crystal; theory; remark; estimated Tauc gap [eV]
amorphous Sb71Ta29 oxynitride with 39% N; ML-r²SCAN with HSE06's shift; "a learned potential made the glass; this method failed a lab check"; 2.87